# A fitted model's guesses

| Compound | Theory | Remark | Result |
|---|---|---|---|
| silicon-sulfur glass (41 at.% Si and 59 at.% S) | ML-HSE06 hybrid DFT | a learned potential made the glass | predicted gap without tail states 3.37 eV |
| (Ga0.54Al0.46)2O3 glass | ML-HSE06 hybrid DFT | a learned potential made the glass | predicted gap with tail states 4.49 eV |
| gallium-silicon-tellurium glass (55 at.% Ga, 23 at.% Si and 22 at.% Te) | ML-HSE06 hybrid DFT | a learned potential made the glass | predicted gap without tail states 1.70 eV |
| gallium-silicon-sulfur glass (17 at.% Ga, 6 at.% Si and 77 at.% S) | ML-HSE06 hybrid DFT | a learned potential made the glass | predicted gap without tail states 2.52 eV |
| germanium-arsenic-tellurium-selenium glass (5 at.% Ge, 45 at.% As, 7 at.% Te and 43 at.% Se) | ML-r2SCAN+D3 | a learned potential made the glass | predicted gap without tail states 1.54 eV |
| germanium-silicon-sulfur glass (20 at.% Ge, 17 at.% Si and 63 at.% S) | ML-r2SCAN+D3 | a learned potential made the glass | predicted gap without tail states 2.49 eV |
| La18.9Si18.1O59.8N3.1 glass | ML-HSE06 hybrid DFT | a learned potential made the glass | predicted gap with tail states 5.13 eV |
| germanium-antimony-sulfur glass (40 at.% Ge, 31 at.% Sb and 29 at.% S) | ML-r2SCAN+D3 | a learned potential made the glass | predicted gap without tail states 1.15 eV |
| Al16.2Ta14.1Si3.4O66.3 glass | ML-r2SCAN meta-GGA | a learned potential made the glass | predicted gap with tail states 3.79 eV |
| antimony-tellurium-sulfur glass (13 at.% Sb, 26 at.% Te and 61 at.% S) | ML-HSE06 hybrid DFT | a learned potential made the glass | predicted gap without tail states 1.59 eV |
| Si33Al4.9O39.8N22.4 glass | ML-HSE06 hybrid DFT | a learned potential made the glass | predicted gap with tail states 4.75 eV |
| arsenic-antimony-selenium-sulfur glass (11 at.% As, 26 at.% Sb, 58 at.% Se and 5 at.% S) | ML-HSE06 hybrid DFT | a learned potential made the glass | predicted gap without tail states 1.75 eV |